Surrogate-model predictions

At the estimated HSE06 level, the Cl_Ge-Zn_Ge pair in germanium shows a pair binding energy at total charge -1 of 1.56 eV.
At the ML-estimated HSE06 level, interstitial F next to the Ga interstitial in wurtzite GaN (P63mc) shows a binding energy of the pair in charge state +2 of 2.25 eV.
At the estimated HSE06 level, Ca on Zr's site next to Mg on Zr's site in baddeleyite (ZrO2) shows a binding energy at E_F = mid-gap of -0.58 eV.
According to estimated HSE06, the first-neighbour pair formed by Mn occupying one Ca site and a single F vacancy in CaF2 (Fm-3m) has a binding energy of the neutral pair of 1.67 eV.
At the estimated HSE06 level, a complex of a Hf atom occupying an O site and interstitial F in HfZrO4 (Pc) (an ordered alloy) shows a neutral-state association energy of 3.79 eV.
According to ML-HSE06, a complex of F replacing a C atom and Sb in place of one C atom in 4H-SiC has an energy lowering upon pairing, F_C(-1) + Sb_C(+1) → F_C–Sb_C(0) of 2.09 eV.
At the surrogate HSE06 level, the first-neighbour pair formed by W substituting for Ga and Li on the Ga sublattice in β-Ga2O3 (C2/m) shows a complex binding energy for total charge -1 of 1.04 eV.
According to estimated HSE06, the Mg_Al-Ni_i complex in wurtzite AlN has a pair binding energy (Mg_Al(-1) + Ni_i(+2) → Mg_Al–Ni_i(+1)) of 1.53 eV.
At the ML-estimated HSE06 level, As on S's site next to P on S's site in cubic ZnS shows a complex binding energy for total charge 0 of 0.91 eV.
According to ML-estimated HSE06, O occupying one C site adjacent to one Bi atom in place of a host C atom in C (Fd-3m) has a neutral binding energy of 5.08 eV.
According to estimated HSE06, the 1NN complex of a single S atom replacing O with an extra Ni atom between lattice sites in bixbyite Sc2O3 has a pair binding energy at total charge +1 of 0.45 eV.
At the ML-estimated HSE06 level, a single Si atom replacing Hf immediately neighbouring an interstitial N atom in ferroelectric orthorhombic HfO2 shows a fixed-charge binding energy (q = +2) of 1.8 eV.